Output of a DFT surrogate for materials that may not exist.

ML-HSEsol run on rhombohedral CrAsO3 [R3m] finished: estimated energy gap = 3.99 eV
ML-HSE run on triclinic Bi2O2ICl2 [P-1] finished: estimated energy gap = 1.76 eV
ML-HSE run on monoclinic TlIBr [P21/m] finished: estimated energy gap = 2.14 eV
ML-HSE run on monoclinic NaAlSe2 [P2] finished: estimated energy gap = 3.58 eV
ML-G0W0 with spin-orbit coupling run on monoclinic Cu3TaTeSe2S [Cm] finished: estimated energy gap = 2.16 eV
ML-HSE run on rhombohedral MnB2TiSe6 [R3] finished: estimated energy gap = 0.74 eV
ML-HSE run on Na2Si4O9 [P63/m] finished: estimated energy gap = 6.77 eV
ML-G0W0 with spin-orbit coupling run on tetragonal Ag2BeSnS4 [I-4] finished: estimated energy gap = 2.16 eV
ML-HSE run on cubic Ca3LaAsSe3 [I-43m] finished: estimated energy gap = 1.74 eV
ML-HSE run on triclinic C11H16ClNO3 [P-1] finished: estimated energy gap = 4.31 eV
ML-DD-RSH-CAM with spin-orbit coupling run on monoclinic YNbRh2Bi2 [C2/c] finished: estimated energy gap = 0.67 eV
ML-HSE run on Sr2SnGe3(PO4)6 [Cm] finished: estimated energy gap = 5.52 eV